formula	space group	theory	Δn
Nb6Al3Co6Sb5As2	Cm	ML-DFT (r2SCAN)	0.038
CoIn2Te4	I-4	ML-hybrid DFT (HSE06)	0.034